Values estimated by a neural network for possibly hypothetical materials (not calculations):

[ML-r2SCAN+rVV10 with HSE06 band edges] P63/mmc CuAlO2(10-10) on R-3c Ga2O3(10-11), fit 2: VBM of the film relative to the substrate = 2.75 eV
[ML-r2SCAN+rVV10 with HSE06 band edges] TaVO₅(101) on top of Ca₄Bi₂O(001), lattice match 2: VBM of the film relative to the substrate = -4.10 eV
[ML-r2SCAN+rVV10 with HSE06 band edges] Pnnm RuP2(010) on Pmc21 AlGaN2(010) [wurtzite (10-10)]: VBM of the film relative to the substrate = 1.61 eV
[ML-r2SCAN+rVV10 with HSE06 band edges] FeS₂(100) on top of CaWO₄(001): VBM of the film relative to the substrate = 2.70 eV
[ML-r2SCAN+rVV10 with HSE06 band edges] Sr₂Si(010) on top of BaGeO₃(001): VBM of the film relative to the substrate = 4.86 eV
[ML-r2SCAN+rVV10 with HSE06 band edges] Bi₂Se₃(0001) on top of AlGa₃N₄(010) [wurtzite (11-20)]: VBM of the film relative to the substrate = 0.38 eV
[ML-r2SCAN+rVV10 with HSE06 band edges] Cs₂TeCl₆(110) on top of ZnGa₂O₄(110): VBM of the film relative to the substrate = 0.69 eV
[ML-r2SCAN+rVV10 with HSE06 band edges] HfS₂(0001) on top of BaSe₃(001), lattice match 2: VBM of the film relative to the substrate = -0.25 eV
[ML-r2SCAN+rVV10 with HSE06 band edges] MgAl₂C₂(0001) on top of Cu₂CdGeSe₄(001): VBM of the film relative to the substrate = 0.41 eV
[ML-r2SCAN+rVV10 with HSE06 band edges] Pm-3m BaZrO3(110) on F-43m AlAs(111)B, fit 3: VBM of the film relative to the substrate = -2.78 eV
[ML-r2SCAN+rVV10 with HSE06 band edges] cubic C(100) on top of K₂Se(111): VBM of the film relative to the substrate = -1.37 eV
[ML-r2SCAN+rVV10 with HSE06 band edges] Pnnm OsP2(101) on C2/c Y2SiO5(20-1): VBM of the film relative to the substrate = 3.29 eV
[ML-r2SCAN+rVV10 with HSE06 band edges] SnTe(110) on top of Sr₂GeSe₄(100): VBM of the film relative to the substrate = 1.94 eV
[ML-r2SCAN+rVV10 with HSE06 band edges] ZnSe(111)A on top of Bi₂Te₃(0001): VBM of the film relative to the substrate = 0.33 eV
[ML-r2SCAN+rVV10 with HSE06 band edges] SrCN₂(01-12) on top of hexagonal BN(0001): VBM of the film relative to the substrate = 1.70 eV
[ML-r2SCAN+rVV10 with HSE06 band edges] LiF(100) on top of CoAl₂O₄(110), lattice match 2: VBM of the film relative to the substrate = -3.68 eV